Estimates for ideal, clean interfaces

ML-estimated r2SCAN+rVV10 run on NbIr(110)/CaI2(0001) (remark: this method failed a lab check: work of separation) finished: work of separation = 0.34 J/m²
ML-estimated r2SCAN+rVV10 run on Ta2Si(101)/LiF(100) (remark: this method failed a lab check: work of separation) finished: work of separation = 0.46 J/m²
ML-estimated r2SCAN+rVV10 run on SnNb2O6(001)/SrMg2Bi2(10-11) finished: work of separation = 1.17 J/m²
ML-estimated r2SCAN+rVV10 run on Nb3S4(10-10)/GaSb(110) (remark: this method failed a lab check: work of separation) finished: work of separation = 0.98 J/m²
ML-estimated r2SCAN+rVV10 run on F-43m GaAs(110) on Ia-3 Pr2O3(110) finished: work of separation = 1.38 J/m²
ML-estimated r2SCAN+rVV10 run on Pm-3m Ba3SnO(100) on Fm-3m Co2FeAl(100) finished: work of separation = 2.29 J/m²
ML-estimated r2SCAN+rVV10 run on PaN(111)/ScB2(10-11) finished: work of separation = 2.96 J/m²
ML-estimated r2SCAN+rVV10 run on R-3m Ca2PI(10-14) on F-43m LuNiSb(100) finished: work of separation = 1.68 J/m²